Surrogate-model predictions

According to ML-predicted r²SCAN+rVV10, P63mc CdSe(10-10) on P21/c XeF3(10-1) has a work of separation (WoS) of 0.4 J m-2.
According to ML-predicted r²SCAN+rVV10, hexagonal ScAl₃C₃ (0001)/marcasite-type OsSb₂ (010) has a work of separation (WoS) of 2.8 J m-2.
According to ML-predicted r²SCAN+rVV10, tetragonal Nb₅Te₄ (100)/cubic RuAl (110) has a work of separation (WoS) of 1.2 J m-2.
At the ML-predicted r²SCAN+rVV10 level, cubic NiAl (110)/cubic DyH₂ (111) shows a work of separation (WoS) of 1.9 J m-2.